Crystal & Symmetry & Theory & Predicted band gap [eV] \\
\hline
ZnAsPS & P3m1 & ML-DD-r2SCANH with spin-orbit coupling & 1.48 \\